Estimated by a model fitted to DFT

ML-estimated r2SCAN+rVV10 run on Fd-3m Bi2Ru2O7(110) on P-4m2 AlInP2(100) [zincblende (110)] (remark: this method failed a lab check: work of separation) finished: work of separation = 1.81 J m-2
ML-estimated r2SCAN+rVV10 run on film of hafnium ditelluride (0001) on yttrium monoselenide (100) finished: work of separation = 0.74 J m-2
ML-estimated r2SCAN+rVV10 run on film of Zr₅Si₃(101̄0) on strontium hafnate (010) (remark: this method failed a lab check: work of separation) finished: work of separation = 1.91 J m-2
ML-estimated r2SCAN+rVV10 run on F-43m CdTe(100) on R-3m AgInO2(01-12) finished: work of separation = 0.69 J m-2
ML-estimated r2SCAN+rVV10 run on film of BaAg₅(0001) on strontium indate (100) (remark: this method failed a lab check: work of separation) finished: work of separation = 2.08 J m-2
ML-estimated r2SCAN+rVV10 run on Pcca BiGaO3(010) on R-3 ZnSnF6(01-12) finished: work of separation = 0.31 J m-2
ML-estimated r2SCAN+rVV10 run on film of HfW₂(111) on Pt₃Ge(101) finished: work of separation = 5.66 J m-2
ML-estimated r2SCAN+rVV10 run on strontium(001)/Mg-terminated magnesium diboride (0001) (remark: this method has passed no lab check, and failed one on pairs that react) finished: work of separation = 0.99 J m-2
ML-estimated r2SCAN+rVV10 run on film of V₈N(110) on lead selenide (100) (remark: this method failed a lab check: work of separation) finished: work of separation = 2.62 J m-2
ML-estimated r2SCAN+rVV10 run on film of HgCdTe₂(001) [zincblende (100)] on Mg₃NF₃(100) finished: work of separation = 0.34 J m-2
ML-estimated r2SCAN+rVV10 run on film of chromium(110) on silver aluminum selenide (101) (remark: this method failed a lab check: work of separation) finished: work of separation = 1.9 J m-2
ML-estimated r2SCAN+rVV10 run on film of fcc cobalt(111) on ruthenium(101̄0) finished: work of separation = 4.58 J m-2